Surrogate-model predictions for real and hypothetical materials

CoZnS2 (space group C2/m) by ML-r²SCAN+rVV10 -> estimated gap slope with log volume 2.62 eV
Sb3AsTe6 (space group P2_1/m, monoclinic) by ML-r²SCAN+rVV10 -> estimated gap slope with log volume -0.69 eV
ordered YbAl0.5Ga0.5O3 (space group Pnma, orthorhombic) by ML-r²SCAN+U -> estimated gap slope with log volume -0.95 eV
CaIn2O4 (calcium indate) (space group Cm, monoclinic) by ML-r²SCAN -> estimated gap slope with log volume -4.96 eV
FrAuCl4 (space group C2/c, monoclinic) by ML-r²SCAN+rVV10 -> estimated gap slope with log volume 1.21 eV
ordered GaSb0.5As0.5 (space group Pna2_1, orthorhombic) by ML-r²SCAN -> estimated gap slope with log volume -7.02 eV
Sr2MgB3F15 (space group C2/c, monoclinic) by ML-r²SCAN -> estimated gap slope with log volume -4.73 eV
CeP2O7 (space group P212121) by ML-r²SCAN+U -> estimated gap slope with log volume -3.78 eV
BaMg9Fe6NiO20 (space group P4/mmm) by ML-r²SCAN+U -> estimated gap slope with log volume 1.66 eV
Pt(O2)2F2 (space group Pca21) by ML-r²SCAN+rVV10 -> estimated gap slope with log volume 0.20 eV
Fe2Mo2O9 (space group P2) by ML-r²SCAN+U -> estimated gap slope with log volume 0.41 eV
Be2VN3 (space group C2/c, monoclinic) by ML-r²SCAN -> estimated gap slope with log volume 1.05 eV
Cu2MgSiTeSe3 (space group Cm, monoclinic) by ML-r²SCAN+rVV10 -> estimated gap slope with log volume -3.95 eV
Ba2AlCrSe5 (space group Cmc2_1, orthorhombic) by ML-r²SCAN+rVV10 -> estimated gap slope with log volume -0.13 eV
LiCrGaFe3O8 (space group Cm, monoclinic) by ML-r²SCAN -> estimated gap slope with log volume 1.65 eV
SbAsSeS2 (space group Pnma, orthorhombic) by ML-r²SCAN -> estimated gap slope with log volume 0.41 eV
CaHf(PO4)2 (space group P-3, trigonal) by ML-r²SCAN -> estimated gap slope with log volume -0.01 eV
Cu(PH3)2Cl2 (space group Cmcm, orthorhombic) by ML-r²SCAN+rVV10 -> estimated gap slope with log volume 1.44 eV
C9H8InN5O3S2 (space group P2_1, monoclinic) by ML-r²SCAN+rVV10 -> estimated gap slope with log volume 0.99 eV
InTaO3 (space group R-3) by ML-r²SCAN+U -> estimated gap slope with log volume 6.30 eV
AgMg2InO4 (space group Cm, monoclinic) by ML-r²SCAN+rVV10 -> estimated gap slope with log volume -2.59 eV
Al4Zn3Fe2Te12O36 (space group P4/mmm, tetragonal) by ML-r²SCAN+U -> estimated gap slope with log volume -0.34 eV
Sr3AsN (space group P2, monoclinic) by ML-r²SCAN+rVV10 -> estimated gap slope with log volume -1.00 eV
Cs2Fe2Sb2Se5 (space group P-1, triclinic) by ML-r²SCAN+rVV10 -> estimated gap slope with log volume 0.50 eV